Surrogate-model predictions

monoclinic HfO2 in P21/c, interstitial C next to interstitial K / ML-HSE06 / fixed-charge binding energy for C_i(-2) + K_i(+1) → C_i–K_i(-1): 1.01 eV
alpha-Al2O3, extra, interstitial Cu atom beside In at an Al site / ML-HSE06 / equilibrium binding energy at the conduction band's bottom: 0.55 eV